Tm3TeSe (P21/m), (10-1) surface
functional: ML-r²SCAN
surface energy per unit area: 0.7 J m-2